ML-r2SCAN+rVV10 gives V₂Te₃ in bilayer form (remark: this method failed a lab check) a work of separation of 0.34 J/m². ML-r2SCAN+rVV10 gives BaTe in bilayer form (remark: this method failed a lab check) a work of separation of 0.28 J/m². ML-r2SCAN+rVV10 predicts that bilayer ZrOCl (remark: this method failed a lab check) has a work of separation of 0.23 J/m². ML-r2SCAN+rVV10 predicts that HfZrSe₄ in bilayer form (remark: this method failed a lab check) has a work of separation of 0.29 J/m². ML-r2SCAN+rVV10 predicts that HfTeSe₄ in bilayer form (remark: this method failed a lab check) has a work of separation of 0.28 J/m². ML-r2SCAN+rVV10 predicts that bilayer CrTe2 (remark: this method failed a lab check) has a work of separation of 0.51 J/m². ML-r2SCAN+rVV10 predicts that GaTe in bilayer form (remark: this method failed a lab check) has a work of separation of 0.23 J/m². ML-r2SCAN+rVV10 predicts that IrNiS₄ in bilayer form (remark: this method failed a lab check) has a work of separation of 0.65 J/m². ML-r2SCAN+rVV10 predicts that bilayer As2O3 (remark: this method failed a lab check) has a work of separation of 0.28 J/m². ML-r2SCAN+rVV10 gives MgCu₃Cl₂(OH)₆ in bilayer form (remark: this method failed a lab check) a work of separation of 0.74 J/m². ML-r2SCAN+rVV10 predicts that BiReTe₄ in bilayer form (remark: this method failed a lab check) has a work of separation of 0.35 J/m². ML-r2SCAN+rVV10 gives V₂S₃ in bilayer form (remark: this method failed a lab check) a work of separation of 0.36 J/m².